Estimates for ideal, clean interfaces

hexagonal VP(101̄0)/cubic YH₂(110) by surrogate r2SCAN+rVV10 → work of separation 1.76 J/m2
cubic PdAs₂(110)/cubic BaSnO₃(100) by surrogate r2SCAN+rVV10 (remark: this method failed a lab check: work of separation) → work of separation 0.98 J/m2